ML-DFT (r2SCAN) predicts that the point defect V<sub>Cs</sub> (q = 0) in Cs<sub>5</sub>SnAs<sub>3</sub> (Pnma, orthorhombic) (Cs-rich) has a ΔE<sub>f</sub> of 1.64 eV.
ML-r2SCAN+rVV10 gives Li2Ir(OH)6 (P-1) a heat of formation of -1.28 eV atom⁻¹.
ML-r2SCAN+rVV10 predicts that C<sub>7</sub>H<sub>3</sub>Te<sub>2</sub>NO<sub>4</sub> (P-1, triclinic) has a m<sub>h</sub>* of 2.20 m₀.
ML-hybrid DFT (HSE06) predicts that the point defect V<sub>P</sub> in Sr<sub>3</sub>Y<sub>2</sub>P<sub>4</sub> (R3, rhombohedral) (remark: further charges may be stable) has a (1+/0) charge transition level above the VBM of 1.54 eV.
ML-r2SCAN+rVV10 gives amorphous Si92Zr8 oxynitride with 32% N (remark: a learned potential made the glass) a formation energy per atom (E<sub>form</sub>) of -2.30 eV atom⁻¹.
ML-HSE06 with spin–orbit coupling gives the junction between InAlAs (81.25% In) and AlGaSb (18.75% Al), (001) orientation, at the in-plane lattice constant of GaSb (remark: this method failed a lab check) a conduction band offset of Al<sub>0.1875</sub>Ga<sub>0.8125</sub>Sb with respect to In<sub>0.8125</sub>Al<sub>0.1875</sub>As of 0.80 eV.
an ML model of the study of a defect (r2SCAN, against HSE06's band edges) predicts that the point defect H<sub>i</sub> in Cu<sub>2</sub>BeSnSe<sub>4</sub> (I-4, tetragonal) (remark: further charges may be stable) has an E<sub>f</sub>(defect) at E<sub>F</sub> = (E<sub>V</sub> + E<sub>C</sub>)/2 for the most favorable chemical potentials of 1.70 eV.
ML-HSE06 with spin–orbit coupling gives the junction between InGaSb (56.25% In) and InSb, (001) orientation, at the in-plane lattice constant of In<sub>0.8125</sub>Ga<sub>0.1875</sub>Sb (remark: this method failed a lab check) a valence band offset of In<sub>0.5625</sub>Ga<sub>0.4375</sub>Sb with respect to InSb of 0.02 eV.